# Learned estimates of DFT results for possibly hypothetical materials (not calculations)

| crystal | space group | method | optical birefringence |
|---|---|---|---|
| KRb8Na3Co4F24 | Immm | ML-r2SCAN+U and HSE06 | 0.002 |
| orthorhombic Bi$_{3}$LiO$_{4}$I$_{2}$ | #38 | ML-r2SCAN | 0.272 |
| NaF5 | P1 | ML-HSE06 | 0.442 |
| Bi2GaAlO6 | P21/c | ML-r2SCAN, of the electrons alone, at long wavelengths | 0.047 |
| triclinic Al$_{2}$NbTa$_{2}$H$_{3}$O$_{9}$ | #2 | ML-HSE06 | 0.127 |
| KSr2ClO6 | Fm-3m | ML-r2SCAN | 0.000 |
| monoclinic ZnMg$_{2}$As$_{6}$S$_{12}$ | #15 | ML-r2SCAN, of the electrons alone, at long wavelengths | 0.551 |
| rhombohedral InMg$_{2}$SbO$_{6}$ | #146 | ML-HSE06 | 0.016 |
| barium calcium chromium oxide (BaCaCr4O7) | Cc, #9 | ML-HSE06 | 0.160 |
| orthorhombic Ni$_{5}$Na$_{8}$Rb$_{6}$Te$_{2}$O$_{21}$ | #64 | ML-r2SCAN+U and HSE06 | 0.085 |
| monoclinic Gd$_{3}$Pr$_{2}$N$_{5}$ | #4 | ML-r2SCAN, of the electrons alone, at long wavelengths | 0.045 |
| monoclinic W$_{4}$Lu$_{2}$O$_{15}$ | #14 | ML-r2SCAN | 0.036 |
| Zr3Ag3Sb4 | I-43d | ML-r2SCAN, of the electrons alone, at long wavelengths | 0.004 |
| tetragonal MoNi$_{3}$O$_{6}$ | #129 | ML-r2SCAN and HSE06 | 0.057 |
| tetragonal TaFeCa$_{3}$O$_{7}$ | #107 | ML-r2SCAN+U and HSE06 | 0.033 |
| monoclinic Sr$_{3}$Si$_{2}$P$_{4}$ | #14 | ML-HSE06 | 0.136 |
| Rb2Cd(SeO3)2 | R-3m | ML-r2SCAN | 0.177 |
| orthorhombic CuSrF$_{5}$ | #71 | ML-HSE06 | 0.225 |
| rhombohedral Ti$_{2}$MnGeO$_{6}$ | #146 | ML-HSE06, on the structure from r2SCAN+U, of the electrons alone, at long wavelengths | 0.122 |
| cubic BeLu$_{2}$S$_{4}$ | #227 | ML-HSE06 | 0.000 |
| Tb4N2S3 | C2/m | ML-HSE06 | 0.057 |
| monoclinic Sr$_{5}$SeS$_{4}$ | #12 | ML-r2SCAN | 0.001 |
| KBa4Sb3O12 | Pa-3 | ML-r2SCAN | 0.004 |
| KBS3 | P21/c | ML-HSE06+D3, of the electrons alone, at long wavelengths | 0.319 |
| orthorhombic MgGaO$_{4}$La | #56 | ML-HSE06 | 0.034 |
| K4NiTeO6 | P-1 | ML-HSE06 | 0.097 |
| CrHf15O32 | P1 | ML-r2SCAN, of the electrons alone, at long wavelengths | 0.091 |
| BrO2F | Pmna | ML-HSE06 | 0.282 |
| orthorhombic CdHgS$_{2}$ | #31 | ML-r2SCAN and r2SCAN+rVV10 | 0.039 |
| triclinic SrSb$_{2}$F$_{12}$ | #2 | ML-r2SCAN and r2SCAN+rVV10 | 0.012 |
| triclinic V$_{16}$Mg$_{3}$BiO$_{36}$ | #1 | ML-HSE06 | 0.248 |
| SrGeIrO6 | P312 | ML-HSE06 | 0.510 |